Estimated by a model fitted to DFT

1. α-quartz silicon dioxide, C_O–Y_Si center: estimated hybrid DFT (HSE06) binding energy (positive if they attract) (C_O(0) + Y_Si(-1) → C_O–Y_Si(-1)) 0.04 eV